Estimated by a model fitted to DFT

{"compound": "anatase TiO2", "system": "Sn interstitial in the +2 charge state", "method": "estimated r2SCAN", "migration energy [eV]": 1.19}
{"compound": "zinc-blende CdTe", "system": "I_Te + V_Te complex, q = +3", "method": "surrogate r2SCAN", "migration barrier [eV]": 1.29}